Approximate values from a learned model for real and hypothetical materials.

formula  symmetry  system  theory  remark  result
Si₄SbTe₁₂W₃  R3̄, rhombohedral  Si_Sb + Sb_Si antisite pair, charge: 0  ML-r²SCAN+rVV10  -  site-exchange energy for two neighboring atoms 1.05 eV
AlAs0.875Sb0.125/In0.0625Al0.875Ga0.0625As on GaAs(001)  -  -  ML-HSE06 with spin–orbit coupling  this method failed a lab check  valence-band offset (first layer minus the second layer) 0.20 eV
Ni₂AlSn₂  P3̄m1, trigonal  -  ML-r²SCAN  -  bulk elastic modulus 115 GPa
glassy Si₃₀.₃Hf₈.₅O₂₈.₁N₃₃  -  -  ML-r²SCAN with HSE06's shift  a learned potential made the glass; this method failed a lab check  predicted Tauc optical gap 4.09 eV